Estimates, from a fitted model

# ML-estimated band gap E_g [eV]; ML-estimated thermal conductivity [W/m·K]; ML-estimated bulk modulus [GPa]; ML-estimated linear thermal expansion coefficient [×10⁻⁶ K⁻¹]
Sn0.1Te0.15Pb0.85Se0.9: 0.23, 0.71, 46.5, 19.1
BCO2: 5.1, 13.9, 21.2, 20.9
Nd0.95Eu0.05TlAg2Te3: 0.8, 0.421, 35.4, 16.7
Cs3Lu(PO4)2: 7.0, 1.33, 48.4, 20.4
SrSnPd2Se4: 1.0, 1.11, 46.7, 14.1
Al0.66Mn0.34N: 2.8, 15.1, 174, 5.9
cubic InP0.94Sb0.06 (F-43m): 1.2, 20.0, 67, 4.6
LiNb0.91Ta0.09O3: 3.9, 3.48, 121, 14.0
KCdSiO3F: 5.2, 1.96, 73, 11.7
Ga1.47Fe0.53O3: 2.7, 7.8, 205, 8.5
La3B(SO)3: 2.7, 2.17, 89, 11.0
In0.6Ga0.4N: 1.6, 31.4, 151, 4.5
BiOBr0.57I0.43: 1.9, 0.87, 41.3, 21.1
GaSb0.1As0.9: 1.1, 13.8, 72, 6.2
Ba3AsO5F: 4.7, 1.39, 72, 14.2
Gd2HfSeO4: 3.0, 2.52, 128, 9.6